| formula | functional | remark | energy per unit area required to separate the layers [J m⁻²] |
|---|---|---|---|
| bilayer Sr2FeO3Br | ML-r²SCAN+rVV10 | this method failed a lab check | 0.324 |
| bilayer HfNCl (group 59) | ML-r²SCAN+rVV10 | this method failed a lab check | 0.251 |
| bilayer NbRhTe4 | ML-r²SCAN+rVV10 | this method failed a lab check | 0.367 |
| Ca2FeO3I (2L) | ML-r²SCAN+rVV10 | this method failed a lab check | 0.286 |
| Al2Te2S (2L) | ML-r²SCAN+rVV10 | this method failed a lab check | 0.227 |
| PbF4 (2L) | ML-r²SCAN+rVV10 | this method failed a lab check | 0.437 |
| HfNbS4 (2L) | ML-r²SCAN+rVV10 | this method failed a lab check | 0.325 |
| bilayer ScCl3 | ML-r²SCAN+rVV10 | this method failed a lab check | 0.162 |
| bilayer FeBr2 | ML-r²SCAN+rVV10 | this method failed a lab check | 0.214 |
| NbYTe6 (2L) | ML-r²SCAN+rVV10 | this method failed a lab check | 0.357 |
| MoRuS4 (2L) | ML-r²SCAN+rVV10 | this method failed a lab check | 0.352 |
| Al2Se3 (2L) | ML-r²SCAN+rVV10 | this method failed a lab check | 0.248 |
| bilayer NaPH2O2 | ML-r²SCAN+rVV10 | this method failed a lab check | 0.175 |
| PbBi2S4 (2L) | ML-r²SCAN+rVV10 | this method failed a lab check | 0.280 |
| CoIn2Te4 (2L) | ML-r²SCAN+rVV10 | this method failed a lab check | 0.278 |
| AcAgSb2As6 (2L) | ML-r²SCAN+rVV10 | this method failed a lab check | 0.370 |
| TiNbTe4 (2L) | ML-r²SCAN+rVV10 | this method failed a lab check | 0.371 |
| CdSeO3(H2O) (2L) | ML-r²SCAN+rVV10 | this method failed a lab check | 0.256 |
| PdS4Cl (2L) | ML-r²SCAN+rVV10 | this method failed a lab check | 0.303 |
| ReCdTeO6 (2L) | ML-r²SCAN+rVV10 | this method failed a lab check | 0.589 |
| VF4 (2L) | ML-r²SCAN+rVV10 | this method failed a lab check | 0.268 |
| AsOF3 (2L) | ML-r²SCAN+rVV10 | this method failed a lab check | 0.213 |
| CrTe2 (2L) | ML-r²SCAN+rVV10 | this method failed a lab check | 0.509 |